crystal, symmetry, theory, CIELAB lightness L*
PtBaCl5, No. 15, ML-r²SCAN+rVV10, 55.8
AlMg2Si, No. 11, ML-r²SCAN, 83.9
PdGa5Zn4Al6Sr6, No. 82, ML-r²SCAN, 80.5
ZnPdMnTi, No. 189, ML-r²SCAN, 78.0
Ru4TaHf3, No. 166, ML-r²SCAN, 75.6
Nb4Pd, C2/m, ML-r²SCAN, 84.4
Ag3AlLa2, No. 69, ML-r²SCAN, 81.8
BiPtPd2, No. 143, ML-r²SCAN, 82.0
Ac11Ge2Te10Se, No. 174, ML-r²SCAN+rVV10, 55.1
ordered Ba0.5Ca0.5Zn2, No. 44, ML-r²SCAN, 82.6
CaFe6Cu6Ni3, P4/mmm, ML-r²SCAN, 81.3
Ti2Ga7AgW, I222, ML-r²SCAN, 78.1
Cu4Pd4Ta, No. 139, ML-r²SCAN, 82.0
Ta5Ti4O, No. 47, ML-r²SCAN, 77.6
Tc6YSi2, No. 139, ML-r²SCAN+rVV10, 80.5
In6MgLa, No. 123, ML-r²SCAN, 91.1